# Surrogate-model predictions for real and hypothetical materials (not first-principles results)

## KScS2 (space group Pnma), N on S's site
ML-r2SCAN+rVV10 with HSE06 band edges results
remark: further charges may be stable
(0/1−) CTL above the VBM: 0.57 eV

## barium metatantalate (space group P-31m), O vacancy (V_O)
ML-DD-RSH-CAM results
remark: further charges may be stable
(1+/0) CTL above the VBM: 5.43 eV

## Y2Zn2N (space group P63/mmc)
ML-r2SCAN meta-GGA results
estimated E_gap: 0.00 eV

## Ag5 Mg1 S4 (space group Immm)
ML-r2SCAN meta-GGA results
incompressibility: 67 GPa

## Bi1 Na1 O2 (space group C2/c)
ML-HSE06 hybrid DFT results
electronic part of the relative permittivity (εel): 4.50

## B1 La6 O6 P3 (space group Cmcm)
ML-r2SCAN meta-GGA results
electron band mass: 0.72 m0

## half-Heusler TaIrSn, temperature: 300
ML-r2SCAN+rVV10 results
isotope-pure κph at T = 300 K, averaged over directions (BTE, r2SCAN): 23.9 W/mK

## Al2 N1 Zr6 (space group F-43m)
ML-r2SCAN meta-GGA results
shear modulus of elasticity: 48.8 GPa